formula, space group, system, theory, r²SCAN adsorption energy of H [eV]
LaMg16Pd, Pn-3m, (111) facet, ML-r2SCAN meta-GGA, -0.56